# A fitted model's guesses for real and hypothetical materials (not calculations)

| Compound | Space group | Method | Remark | Result |
|---|---|---|---|---|
| Al$_{0.125}$Ga$_{0.875}$As$_{0.8125}$P$_{0.1875}$/AlP heterostructure, strained to InP (110) | - | ML-HSE06 + SOC | this method failed a lab check | electron barrier from the first layer into the second 0.12 eV |
| CaO$_{6}$SeTi | P-31c, no. 163 | ML-r²SCAN | without LO-TO splitting | top optical phonon 731 cm⁻¹ |
| Cd$_{0.25}$Mg$_{0.75}$Se$_{0.75}$Te$_{0.25}$/InAsSb (Sb fraction 0.1875) heterostructure, strained to GaSb (001) | - | ML-HSE06 + SOC | this method failed a lab check | hole barrier from the first layer into the second -1.21 eV |
| NbO/ZnO(0001) contact | - | ML-r2SCAN with HSE06 band edges | this method failed a lab check | electron barrier -0.54 eV |